According to ML-r²SCAN, BaAg₆F₈ (#148) has a highest polar longitudinal frequency of 368 cm-1.